{"compound": "amorphous In56Ge38Si6 oxide", "method": "ML-r²SCAN+rVV10", "remark": "a learned potential made the glass", "formation energy [eV/atom]": -1.85}
{"compound": "InN/AlGaN (12.5% Al) heterojunction on a (10−10) GaN substrate", "method": "ML-HSE06 + spin-orbit coupling", "remark": "this method failed a lab check", "hole barrier from the first layer into the second [eV]": 0.81}
{"compound": "AuTh4Ge3", "space_group": "Pm-3m", "method": "ML-r²SCAN+rVV10", "energy of formation [eV per atom]": -0.75}
{"compound": "CrSiTeO8(101) slab", "space_group": "P-1", "method": "ML-r²SCAN+rVV10", "surface energy [J/m²]": 0.49}